Surrogate-model predictions for known or invented materials.

* Sr2Ir3ZnRh4 in P-4m2, tetragonal: ML-r2SCAN shear modulus 52 GPa
* Ho/AlN(000-1): ML-r2SCAN interface energy 0.25 J/m²
* single-layer PtSe2 contacted by Cd(10-10): ML-r2SCAN+rVV10 with HSE06 band edges (remark: this method failed a lab check) electron barrier 0.68 eV
* BaRaU2S4O4 in P-1, triclinic: ML-r2SCAN electron effective mass 15.4 electron masses
* TiPt3/Si(110), with segregated Ti: ML-r2SCAN interface energy -0.29 J/m²
* Fe3Co4Al in P4/mmm, tetragonal: ML-PBEsol phonon-limited resistivity at 300 K 4.17 μΩ cm
* La2Co2SnAs3Ir2 in Amm2, orthorhombic: ML-r2SCAN formation energy -0.76 eV per atom
* PtPdFeAl in R3m, rhombohedral: ML-r2SCAN plasma frequency 5.71 eV
* CaMg7Cd8O8Se8 in P1, triclinic: ML-HSEsol estimated band gap 1.83 eV
* ZrMg3 in R-3m, rhombohedral: ML-r2SCAN plasma frequency 3.29 eV
* In0.4375Al0.375Ga0.1875P/In0.125Al0.125Ga0.75As0.8125P0.1875 on InP(001): ML-HSE06+SOC (remark: this method failed a lab check) electron barrier from the first layer into the second -0.27 eV
* Rb4AgGeO3(NH)(NH2) in P-1, triclinic: ML-r2SCAN electronic permittivity by r2SCAN 2.94
* Ra4SnBi (112) in I4mm, tetragonal: ML-RPBE adsorption energy of N by RPBE -0.23 eV
* Li5In4Ag2Sn2Au2 in R3m, rhombohedral: ML-r2SCAN+rVV10 estimated band gap 0.00 eV
* Cu2Ag2SbPtS6 in P3m1, trigonal: ML-HSE06 estimated band gap 0.00 eV
* Gd3AlS6 in Cmc21, orthorhombic: ML-r2SCAN (remark: without LO-TO splitting) highest zone-center phonon 451 cm⁻¹